Surrogate-model predictions for materials that may not exist (not calculations)

At the ML-r²SCAN shifted to the HSE06 gap level, InMg2LiS4 (#10) shows a static refractive index n(0) of 2.35.
At the ML-r²SCAN+U shifted to the HSE06 gap level, Mg6FeVO8 (Cmmm) shows a real part of the refractive index for E ∥ c at 589 nm of 1.85.
At the ML-r²SCAN+U level, CoAuB2O6 (#148) shows a basal-plane hole effective mass of 2.27 m₀.
At the ML-r²SCAN+SOC level, K3O3C (#108) shows a r2SCAN gap with SOC of 1.57 eV.